- tetragonal Hf4OS(110) surface [I41md, no. 109]: ML-r2SCAN work function φ 3.62 eV
- orthorhombic MnLi2SiS4 [Pna21, no. 33]: ML-r2SCAN and r2SCAN+rVV10 optical dielectric constant 4.34
- tetragonal Fe3B2(301) surface [P4/mbm, no. 127]: ML-r2SCAN work function φ 4.82 eV
- monoclinic CuLa2B [P21/m, no. 11]: ML-r2SCAN plasma energy ħω_p 2.75 eV
- trigonal Ga2Au3Ti(0001) surface [P-3m1, no. 164]: ML-r2SCAN energy of sulfur adsorption with the regularized-restored SCAN (r²SCAN) functional -0.41 eV
- monoclinic Sc2Ag2SeS6 [C2/m, no. 12]: ML-r2SCAN electron effective mass 0.99 mₑ
- orthorhombic In3SbTe2 [Immm, no. 71]: ML-PBEsol + SOC resistivity ρ at 300 K 17.1 μΩ·cm
- InAs0.0625P0.9375–Zn0.3125Mg0.6875Se heterointerface grown on InP(001): ML-HSE06 + SOC (remark: this method failed a lab check) valence band offset Ev(InAs0.0625P0.9375) − Ev(Zn0.3125Mg0.6875Se) 1.04 eV
- triclinic HfCrBaO6 [P1, no. 1]: ML-r2SCAN optical dielectric constant 3.89
- Cu3(BO3)2 [P6/m]: ML-r2SCAN+U enthalpy of formation -1.58 eV per atom
- orthorhombic CrY4OS6(010) surface [Pmn21, no. 31]: ML-r2SCAN specific surface energy 0.77 J/m2
- Y2O2(CO3) [Cmcm]: ML-r2SCAN optical dielectric constant 3.47
- Hg2(WO3)(WO4) [Cm]: ML-r2SCANh predicted electronic band gap 3.00 eV
- RhIn on InP(001): ML-r2SCAN with HSE06 band edges (remark: this method failed a lab check) n-type Schottky barrier 0.39 eV
- a-Zr23Sb26Te22S29 (at.%): ML-r2SCAN+rVV10 (remark: a learned potential made the glass) mass density 5.12 g/cm^3
- triclinic WAl2Te5 [P-1, no. 2]: ML-r2SCAN+U enthalpy of formation -0.30 eV per atom